A fitted model's guesses for known or invented materials (not calculations):

[ML-r²SCAN+rVV10 with HSE06 band edges] orthorhombic Fe₃C(110)/monoclinic Cu₂GeS₃(010) (remark: this method failed a lab check): electron barrier height = 0.4 eV
[ML-r²SCAN+rVV10 with HSE06 band edges] α-W(110)/monoclinic CaGa₄O₇(110), lattice match 2 (remark: this method failed a lab check): electron barrier height = 0.5 eV
[ML-r²SCAN+rVV10 with HSE06 band edges] rhombohedral Bi₄Se₃(0001)/cubic InAs(110) (remark: this method failed a lab check): electron barrier height = -0.2 eV
[ML-r²SCAN+rVV10 with HSE06 band edges] Fm-3m Al(100) on Pnma TaVO5(100) (remark: this method failed a lab check): electron barrier height = 0.0 eV
[ML-r²SCAN+rVV10 with HSE06 band edges] γ′-Cu₃Al(021)/orthorhombic KCuO₂(010) (remark: this method failed a lab check): electron barrier height = 1.6 eV
[ML-r²SCAN+rVV10 with HSE06 band edges] fcc Pt(111)/trigonal HfSe₂(0001) (remark: this method failed a lab check): electron barrier height = 0.3 eV
[ML-r²SCAN+rVV10 with HSE06 band edges] hexagonal PtSb(101̄0)/orthorhombic SrCaSn(001) (remark: this method failed a lab check): electron barrier height = 0.6 eV
[ML-r²SCAN+rVV10 with HSE06 band edges] cubic TmMg(110)/monoclinic As₂Te₃(201) (remark: this method failed a lab check; 4f levels left out): electron barrier height = 0.2 eV